formula	symmetry	theory	elastic constant (C33) [GPa]
Ba5In2As6	Pbam	ML-r2SCAN+rVV10	78
BaSr3In3Si2	Ibca	ML-r²SCAN	71
PdPt3Zn4	I4/mmm	ML-r²SCAN	226
SrCa2ZnF8	P-1	ML-r²SCAN	117
Ti3Co2Pd	P4/mmm	ML-r²SCAN	232
La3NiRh2In2Sn	Amm2	ML-r²SCAN	128
Ba3GaGeSn2	Imm2	ML-r²SCAN	66
MgRu4As3	P4/mmm	ML-r²SCAN	277
V3Co2Au	P4/mmm	ML-r²SCAN	256
Cr3SnC	Cmcm	ML-r²SCAN	216
CePt2B	P6222	ML-r²SCAN	211
Ba12NiAg2Ru4Pt	Amm2	ML-r²SCAN	37
Po6Mg2CN	P4/mmm	ML-r²SCAN	101
Sr2Cu6As3	P-62m	ML-r²SCAN	110
MnCoPt2	Imma	ML-r²SCAN	279
La6Y5In5GaPb4	P3m1	ML-r²SCAN	94